{"compound": "amorphous Mo81Ta11P8 oxide", "method": "ML-r²SCAN with HSE06's shift", "remark": "a learned potential made the glass; this method failed a lab check", "predicted Tauc gap energy E_T [eV]": 3.92}